Estimated by a model fitted to DFT

Formula & Space group & System & Method & Remark & Result \\
\hline
cubic tantalum monocarbide (TaC) & #225 & Na–vacancy pair moving on the C sublattice, rock-salt & ML-r2SCAN & - & migration barrier 3.8 eV \\
monoclinic hafnium zirconate (HfZrO$_{4}$) & #7 & La–Ge complex (La$_{Zr}$–Ge$_{Zr}$), modeled as an ordered alloy & ML-HSE06 & - & binding energy (positive if they attract) (Fermi level at mid-gap) 0.4 eV \\
monoclinic hafnium dioxide (HfO$_{2}$) & #14 & As diffusing interstitially, monoclinic, q=+1 & ML-estimated r2SCAN & - & migration barrier 2.72 eV \\
alpha-aluminium oxide & #167 & W–N complex (W$_{Al}$–N$_{O}$) & ML-estimated HSE06 & - & binding energy (positive if they attract) (N_O(-1) + W_Al(+1) → N_O–W_Al(0)) 1.38 eV \\
beta-Ga2O3 & C2/m & Ag on Ga's site next to I on O's site & estimated HSE06 & - & binding energy (positive if they attract) (between neutral defects) 4.05 eV \\
wurtzite aluminium nitride & #186 & O–La complex (O$_{N}$–La$_{Al}$) & surrogate HSE06 & - & binding energy (positive if they attract) (La_Al(0) + O_N(-1) → La_Al–O_N(-1)) 1.22 eV \\
elemental silicon-I & - & Sn–Ag complex (Sn$_{Si}$–Ag$_{Si}$) & estimated HSE06 & shallow levels aren't counted & transition level above valence band (+1/0) 0.2 eV \\
4H-carborundum & - & Mn–Ti complex (Mn$_{i}$–Ti$_{Si}$) & ML-predicted HSE06 & shallow levels aren't counted & transition level below conduction band (0/-1) 0.41 eV \\
diamond-cubic Ge & Fd-3m & vacancy of Ge next to interstitial Ni & ML-HSE06 & shallow levels aren't counted & transition level above valence band (0/-1) 0.14 eV \\
Si2N2O & Cmc21 & As on Si's site next to interstitial C & estimated HSE06 & - & binding energy (positive if they attract) (As_Si(-1) + C_i(-2) → As_Si–C_i(-3)) -0.29 eV \\
alpha-gallium(III) nitride & - & Y–Re complex (Y$_{Ga}$–Re$_{Ga}$) & estimated HSE06 & - & binding energy (positive if they attract) (Fermi level at the conduction band's bottom) 0.21 eV \\
TiO2 & I41/amd & I migration by the interstitial mechanism, anatase, charge +3 & surrogate r2SCAN & - & migration barrier 1.35 eV \\
zinc-blende GaAs & F-43m & Cd on Ga's site next to In on Ga's site & ML-HSE06 & - & binding energy (positive if they attract) (Cd_Ga(-1) + In_Ga(0) → Cd_Ga–In_Ga(-1)) -0.03 eV \\
zincblende zinc(II) selenide & #216 & Cl–Sb complex (Cl$_{i}$–Sb$_{Zn}$) & ML-estimated HSE06 & - & binding energy (positive if they attract) (Sb_Zn(+1) + Cl_i(+1) → Sb_Zn–Cl_i(+2)) -0.22 eV \\
α-quartz silicon dioxide & - & O–B complex (O$_{i}$–B$_{Si}$) & ML-predicted HSE06 & - & binding energy (positive if they attract) (B_Si(-1) + O_i(0) → B_Si–O_i(-1)) 0.64 eV \\
2H-WS2 & P63/mmc & In on W's site next to Ti on W's site & ML-estimated HSE06 & - & binding energy (positive if they attract) (Fermi level at mid-gap) -0.59 eV \\
zincblende indium(III) phosphide & #216 & Na–Ti complex (Na$_{i}$–Ti$_{In}$) & ML-predicted HSE06 & - & binding energy (positive if they attract) (Ti_In(+1) + Na_i(+1) → Ti_In–Na_i(+2)) -0.3 eV \\
InGaZnO4 & P2/m & K on Ga's site next to Mg on In's site, an ordered alloy & ML-HSE06 & - & binding energy (positive if they attract) (Fermi level at mid-gap) -0.19 eV \\
tetragonal SrTiO3 & I4/mcm & W on Ti's site next to interstitial K & ML-predicted HSE06 & - & binding energy (positive if they attract) (between neutral defects) -0.03 eV \\
hafnon (hafnium orthosilicate) & - & S–Na complex (S$_{O}$–Na$_{Si}$) & ML-HSE06 & - & binding energy (positive if they attract) (Fermi level at the valence band's top) 4.85 eV \\
trigonal lanthanum(III) oxide (La$_{2}$O$_{3}$) & #164 & Se diffusing interstitially, hexagonal, q=0 & ML-estimated r2SCAN & - & migration barrier 0.84 eV \\
monoclinic zirconium oxide & - & Cd–As complex (Cd$_{Zr}$–As$_{Zr}$) & ML-HSE06 & - & binding energy (positive if they attract) (between neutral defects) 2.95 eV \\
cubic cadmium(II) telluride (CdTe) & #216 & C–vacancy pair moving on the Te sublattice, zinc-blende, q=+2 & surrogate r2SCAN & - & migration barrier 1.44 eV \\
hexagonal boron nitride & - & Hf–Be complex (Hf$_{B}$–Be$_{B}$) & ML-estimated HSE06 & - & binding energy (positive if they attract) (Be_B(-1) + Hf_B(0) → Be_B–Hf_B(-1)) 0.41 eV \\